Machine-learning estimates, not calculations

{"formula": "VNi₃(001) deposited on LaCd(100)", "xc": "surrogate r²SCAN+rVV10", "work of separation [J/m²]": 3.3}
{"formula": "Bi(0001) deposited on rhombohedral Al₂O₃(011̄2)", "xc": "surrogate r²SCAN+rVV10", "remark": "this method failed a lab check: work of separation", "work of separation [J/m²]": 0.4}
{"formula": "YPt₃(100) deposited on Hf₂N₂S(011̄1)", "xc": "surrogate r²SCAN+rVV10", "remark": "this method failed a lab check: work of separation", "work of separation [J/m²]": 2}
{"formula": "Ta₂N(0001) deposited on WB₂(0001)", "xc": "surrogate r²SCAN+rVV10", "work of separation [J/m²]": 7.3}
{"formula": "Nb₂AlC(0001) deposited on LuIr₂(111)", "xc": "surrogate r²SCAN+rVV10", "work of separation [J/m²]": 5.9}
{"formula": "HfRu(111) deposited on RuB₂(110)", "xc": "surrogate r²SCAN+rVV10", "work of separation [J/m²]": 4.5}
{"formula": "Co₂MnSi(111) deposited on Rh(110)", "xc": "surrogate r²SCAN+rVV10", "work of separation [J/m²]": 4.9}
{"formula": "Fd-3m LaRh2(100) on P-421m BaSe3(001)", "xc": "surrogate r²SCAN+rVV10", "remark": "this method failed a lab check: work of separation", "work of separation [J/m²]": 2.9}
{"formula": "NbTe₄(110) deposited on Ca₂SnO₄(101)", "xc": "surrogate r²SCAN+rVV10", "remark": "this method failed a lab check: work of separation", "work of separation [J/m²]": 0.6}
{"formula": "Ta₂Se₃(101̄) deposited on LaSn₃(110)", "xc": "surrogate r²SCAN+rVV10", "work of separation [J/m²]": 0.9}
{"formula": "Ta₂Te₃(201̄) deposited on Cu₃Au(100)", "xc": "surrogate r²SCAN+rVV10", "work of separation [J/m²]": 1.3}
{"formula": "TaSi₂(101̄1) deposited on VB₂(101̄1)", "xc": "surrogate r²SCAN+rVV10", "work of separation [J/m²]": 3}